Rough figures, taken from calculations and perturbed at random.

Note on Sc_Ga or Sc_In at the In₀.₂₅Ga₀.₇₅As/GaAs(001) interface (areal density 1.56 × 10¹⁴ cm⁻²): energy relative to the main interface site (in place of Ga, in the third atomic layer of GaAs) with approximate r²SCAN is 0.22 eV.
Approximate HSE binding energy (positive if they attract) (between neutral defects) for a vacancy–lithium defect pair (V_{Hf}–Liᵢ) in monoclinic HfO₂ (P2₁/c) (remark: the host may rearrange around v_Hf–Li_i(0); the host may rearrange around v_Hf(0)): about 6.32 eV.
The segregation energy (from the interior of Al0.5Ga0.5As) obtained with approximate HSE for S in place of As at the interface of Al0.5Ga0.5As on GaAs(001) (1.56×10¹⁴ per cm²) is about -0.01 eV.
Here the transition level above valence band (0/-1) for Te on As's site next to a vacancy of As in zinc-blende AlAs (F-43m) (remark: the host may rearrange around Te_As–v_As(-1); Te_As–v_As can rearrange into a lower defect) is given by approximate HSE as about 2.17 eV.
Using approximate HSE, we find that the binding energy (positive if they attract) (between neutral defects) for an aluminum–vacancy defect pair (AlZn–VZn) in zinc blende SeZn is about 2.1 eV.
Approximate r²SCAN puts the migration barrier (in all three dimensions) for migration of the As_{Te}–V_{Te} pair in zinc blende TeZn (q=+1) at about 2.0 eV.
The short answer is that the approximate PBE0 binding energy (positive if they attract) (Al_Hf(0) + v_O(+2) → Al_Hf–v_O(+2)) for an aluminum–vacancy defect pair (AlHf–VO) in HfO₄Zr (Pc, atomically ordered alloy) is 0.53 eV.
If approximate r²SCAN is used for a lanthanum–vacancy defect pair (LaZr–VO) in monoclinic O₂Zr (P2₁/c), the resulting lowest energy found relative to the nearest pair (charge +1, 4.91 Å apart) is about 1.09 eV.
For Sb in a void of the film (site 1, with 3 Ti, 4 Ge and 4 Si as neighbours) at a contact of amorphous Ti0.50(Si,Ge)0.50 on Si0.5Ge0.5, sample 21, approximate r²SCAN (VASP, relaxed) gives the segregation energy from the bulk as about -0.52 eV.
We consider a (10-11) grain boundary in Ru with C in hole 3 and C for its tight atom, for which the approximate LDA (VASP, on a learned potential's structure) segregation energy per defect is -0.85 eV.
The table lists the approximate dielectric-dependent hybrid+SOC electron barrier from the first layer into the second for the junction between BiAl₀.₇₅Lu₀.₂₅O₃ and KTa₀.₇₅Sb₀.₂₅O₃, (001) orientation, at the in-plane lattice constant of KTa₀.₇₅Sb₀.₂₅O₃ (remark: this method failed a lab check: barrier for electrons) as 0.6 eV.
Q: What is the approximate r²SCAN+rVV10 work of separation for P63/mmc AlTi4N3(0001) on Pa-3 PdSb2(111)? A: about 3.94 J/m².
For reference, the approximate r²SCAN (Ansatz, on VASP's structure, k points: 4) shift of the electron barrier for S_Si in the film at the a-Ti₀.₅₀Si₀.₅₀/Si interface (sample 1, site 2, neighbors: 5 Ti, 3 Si) is about 0.2 eV.
